Output of a DFT surrogate for known or invented materials (not simulated directly)

We ran ML-DFT-r2SCAN on the Ca3Pd7P4 (113) surface [No. 12] and found that its work function is 3.98 eV.

We ran ML-r2SCAN+rVV10 on Sr5Bi3 [P63/mcm] and found that its predicted band gap is 0.00 eV.

When PdBi2/monolayer BiOBr is calculated with ML-r2SCAN+rVV10 with HSE06 band edges (remark: this method failed a lab check), the electron barrier is -0.44 eV.

We ran ML-r2SCAN and HSE06 on Na3Sc2Cr6GaO24 [C2/m] and found that its static dielectric constant is 9.3.

When Ba6Zr2Sc3Al3In4Se21 [No. 5] is calculated with ML-DFT-r2SCAN, the shear modulus is 18.8 GPa.

When a film of V (110) on SrHfO3 (001) (orthorhombic perovskite structure) is calculated with ML-r2SCAN+rVV10 with HSE06 band edges, the electron barrier is 1.07 eV.

We ran ML-DFT-HSE06 on Ca2CeZrSb4 [No. 10] and found that its predicted band gap is 0.00 eV.

When C2H8Br3TiNO [No. 2] is calculated with ML-r2SCAN+rVV10 (remark: without LO-TO splitting), the highest zone-center phonon is 3625 cm-1.

We ran ML-r2SCAN+rVV10 on the Rb2AgYCl6 (100) surface [No. 14] and found that its ionization potential is 6.40 eV.

We ran ML-r2SCAN on a learned potential's paths on titanium vacancy (V_{Ti}) diffusion in TiFe5Al2 [No. 123] (path: the easiest) and found that its migration barrier is 1.12 eV.

We ran ML-DFT-r2SCAN on Hf33.4La3.7O44N18.9 glass (remark: a learned potential made the glass) and found that its static dielectric constant is 23.2.

We ran ML-DFT-r2SCAN on Mg22.4Si18.4O59.2 glass (remark: a learned potential made the glass) and found that its formation energy is -2.93 eV/atom.

We ran ML-DFT-r2SCAN on Y3FeBi2O9 [C2/m] and found that its hole mass is 4.2 m_e.

When YAlSe3 [No. 62] is calculated with ML-DFT-r2SCAN, the static dielectric constant is 17.7.

When the TiNbMoGa (001) surface [No. 99] is calculated with ML-DFT-r2SCAN, the surface energy is 1.96 J/m2.

When zirconium-selenium-sulfur glass (46 at.% Zr, 45 at.% Se and 9 at.% S) is calculated with ML-r2SCAN+rVV10 (remark: a learned potential made the glass), the formation energy is -1.33 eV/atom.

When Zr23Si11Pb2.6O49.5N14 glass is calculated with ML-r2SCAN+rVV10 (remark: a learned potential made the glass), the formation energy is -2.88 eV/atom.

We ran ML-r2SCAN+rVV10 on Ru (0001)/monolayer h-BN and found that its unrelaxed work of separation is 0.46 J/m².

We ran ML-DFT-r2SCAN on Ag3Ni2F7 [I4/mmm] and found that its hole mass is 9.0 m_e.

When Rb2MnH5 [P4/mmm] is calculated with ML-r2SCAN0, the electronic permittivity is 2.96.

When a neutral Se vacancy in Al5Se6(AsSe4) [P2/m] (Se-rich) is calculated with ML-DFT-r2SCAN, the formation energy is 0.57 eV.

When Na2AgYCl6 [No. 146] is calculated with ML-DFT-r2SCAN, the hole mass is 7.0 m_e.

When Ta22.1Sr11.4O66.6 glass is calculated with ML-r2SCAN+rVV10 (remark: a learned potential made the glass), the formation energy is -3.18 eV/atom.

We ran ML-r2SCAN+rVV10 on the Sc5ZrN4 (001) surface [No. 10] and found that its work function is 3.87 eV.